formula & symmetry & functional & plasma energy [eV] \\
\hline
Al3 Ga12 Hf2 Sm2 Zn1 & P6$_{3}$/mmc & ML-r²SCAN & 3.95 \\